Machine-learning estimates, not calculations

estimated r2SCAN+rVV10 predicts that TiN(001) on VSi2(11−21) (C40 structure) (remark: this method has passed no lab check, and failed one on pairs that react) has an interfacial work of separation of 1.95 J m-2.
estimated r2SCAN+rVV10 predicts that CoAl(110) (Pm-3m) grown on ZnGa2O4(100) (Fd-3m) (remark: this method failed a lab check: work of separation) has an interfacial work of separation of 2.41 J m-2.
estimated r2SCAN+rVV10 gives TiO2(101) (P42/mnm) grown on KO(111) (Cmce) an interfacial work of separation of 0.47 J m-2.
estimated r2SCAN+rVV10 gives P63mc MoN(10-10) on P-3m1 Ti2O(01-11) an interfacial work of separation of 4.2 J m-2.
estimated r2SCAN+rVV10 gives Ta2N(10-10) (P-31m) grown on CaSnO3(0001) (R-3) (remark: this method failed a lab check: work of separation) an interfacial work of separation of 1.42 J m-2.
estimated r2SCAN+rVV10 predicts that I4/mmm TiGa3(001) on Pm-3m HoHg(110) has an interfacial work of separation of 2.4 J m-2.
estimated r2SCAN+rVV10 gives Pb(111) on Ta2B(101) (CuAl2 structure) (remark: this method has passed no lab check, and failed one on pairs that react) an interfacial work of separation of 2.36 J m-2.
estimated r2SCAN+rVV10 gives Ba(110) deposited on Al-terminated Ti2AlN(0001) (remark: this method has passed no lab check, and failed one on pairs that react) an interfacial work of separation of 1.51 J m-2.
estimated r2SCAN+rVV10 predicts that InN(0001)A (P63mc) grown on MgCl2(0001) (P-3m1) has an interfacial work of separation of 0.18 J m-2.
estimated r2SCAN+rVV10 predicts that Pmc21 AlGaN2(100) [wurtzite (11-20)] on C2/c Ta2O5(100) has an interfacial work of separation of 2.74 J m-2.
estimated r2SCAN+rVV10 predicts that TiAlN2(110) (P4/mmm) [rock salt (100)] grown on YCo5(11-21) (P6/mmm) has an interfacial work of separation of 2.46 J m-2.
estimated r2SCAN+rVV10 gives Im-3m Ta(100) on Pna21 CdP2(100) (remark: this method failed a lab check: work of separation) an interfacial work of separation of 3.11 J m-2.
estimated r2SCAN+rVV10 predicts that CoSi2(111) (Fm-3m) grown on Ga(100) (Cmce) has an interfacial work of separation of 1.85 J m-2.
estimated r2SCAN+rVV10 predicts that Pt(001) deposited on YB2(10−11) (remark: this method has passed no lab check, and failed one on pairs that react) has an interfacial work of separation of 4.41 J m-2.
estimated r2SCAN+rVV10 gives Pm-3m Ti3InN(100) on Fd-3m ZnCr2O4(100) (remark: this method failed a lab check: work of separation) an interfacial work of separation of 4.21 J m-2.
estimated r2SCAN+rVV10 gives PtGe(001) (Pnma) grown on Lu2Si2O7(110) (C2/m) (remark: this method failed a lab check: work of separation) an interfacial work of separation of 0.79 J m-2.